# Values estimated by a neural network for materials that may not exist (not simulated directly)

Task: estimate the ML model of the study of adsorption in HSE06+D4 (starting from r2SCAN's structures) result for the (112) surface of LaRh2B2C (I4/mmm).
Answer: H* adsorption energy ΔE_ads (hybrid DFT, HSE06+D4) -1.07 eV

Task: estimate the ML-RPBE result for the (111) face of intermetallic RaFe2BiGa (No. 129).
Answer: DFT (RPBE) adsorption energy for H* -0.36 eV

Task: estimate the ML-DFT (r2SCAN) result for the (100) face of intermetallic VGa3 (No. 139).
Answer: CO adsorption energy (r2SCAN) -1.90 eV

Task: estimate the ML-RPBE result for the (116) face of AlFe26NbTi8BaO5 (No. 107).
Answer: DFT (RPBE) adsorption energy for H* -0.70 eV

Q: What does ML-RPBE give for the (20-21) face of gallium hafnium nitride (GaHf6N4) (No. 164)?
A: The DFT (RPBE) adsorption energy for S* is -3.21 eV.

Q: What does ML-RPBE give for the (151) face of CdNdBaPSe2 (No. 63)?
A: The DFT (RPBE) adsorption energy for H* is 0.57 eV.

Q: What does ML-RPBE give for the (010) face of B3As2P (No. 9)?
A: The DFT (RPBE) adsorption energy for O* is 0.00 eV.

Task: estimate the ML model of the study of adsorption in HSE06 (starting from r2SCAN's structures) result for the (110) face of gallium iridium oxide (Ga7IrO12) (No. 2).
Answer: E_ads(H) from HSE06 -0.53 eV

Task: estimate the ML-BEEF-vdW, on RPBE's structures result for the (112) surface of TiMg2Si (P42/mmc).
Answer: N adsorption energy (BEEF-vdW) -2.11 eV

Task: estimate the ML-RPBE result for the (0001) surface of SnS2 (P-3m1).
Answer: DFT (RPBE) adsorption energy for H* 0.99 eV

Q: What does ML-DFT (r2SCAN) give for the (130) face of intermetallic BaAu3 (No. 63)?
A: The CO adsorption energy (r2SCAN) is -0.61 eV.

Q: What does an ML model of the study of adsorption in HSE06 (starting from r2SCAN's structures) give for the (110) surface of U2Mo (I4/mmm)?
A: The E_ads(O) from HSE06 is -2.07 eV.